Learned estimates of DFT results (not simulated directly):

Q: What does ML-r2SCAN+rVV10 give for two-layer ScOBr (remark: this method failed a lab check)?
A: The work of separation is 0.213 J/m².

Task: estimate the ML-r2SCAN+rVV10 result for two-layer CoTe (remark: this method failed a lab check).
Answer: work of separation 0.368 J/m²

Task: estimate the ML-r2SCAN+rVV10 result for bilayer AgScP2Se6 (group 148) (remark: this method failed a lab check).
Answer: work of separation 0.255 J/m²

Task: estimate the ML-r2SCAN+rVV10 result for two-layer FeI$_2$ (remark: this method failed a lab check).
Answer: work of separation 0.216 J/m²

Task: estimate the ML-r2SCAN+rVV10 result for two-layer LiBrO$_2$ (remark: this method failed a lab check).
Answer: work of separation 0.321 J/m²

Task: estimate the ML-r2SCAN+rVV10 result for two-layer TaO$_2$I (remark: this method failed a lab check).
Answer: work of separation 0.275 J/m²

Q: What does ML-r2SCAN+rVV10 give for two-layer TaCrP$_3$ (remark: this method failed a lab check)?
A: The work of separation is 0.425 J/m².

Task: estimate the ML-r2SCAN+rVV10 result for two-layer Ta$_3$RhSe$_8$ (remark: this method failed a lab check).
Answer: work of separation 0.342 J/m²